Machine-learning estimates, not calculations

Calculations on interstitial K next to interstitial O in monoclinic HfO2 with ML-predicted HSE06 yield a neutral-state association energy of 3.34 eV.
With surrogate HSE06, we obtain for a complex of Y in place of one Al atom and an extra, interstitial Li atom in wurtzite AlN an energy gain upon Y_Al(0) + Li_i(-1) → Y_Al–Li_i(-1) of 0.78 eV.
With ML-estimated HSE06, we obtain for As_O–V_O pair in charge state -1 in In2O3 (bixbyite) a migration enthalpy of 2.99 eV.
With ML-predicted HSE06, we obtain for an As_Si substitution paired with interstitial potassium in 3C-SiC a Fermi-level-dependent binding energy at mid-gap of -0.47 eV.
With surrogate r²SCAN, we obtain for interstitial vanadium diffusion in Ga1 In1 O4 Zn1 (space group P2/m, no. 10) (ordered crystalline, 5+ charge state) a migration barrier of 1.65 eV.
With ML-estimated r2SCAN, we obtain for the +2 state of interstitially diffusing Ni in InGaAs2 (space group P-4m2) (ordered zinc-blende) a migration energy of 0.54 eV.
Calculations on the Cu_i-Cu_i complex in α-quartz SiO2 with ML-estimated HSE06 yield a complex binding energy, Cu_i(-1) + Cu_i(+1) → Cu_i–Cu_i(0) of 2.58 eV.
With ML-HSE06, we obtain for a nearest-neighbor pair of interstitial hydrogen and a Sn_Si substitution in β-Si3N4 an equilibrium binding energy at mid-gap of 0.14 eV.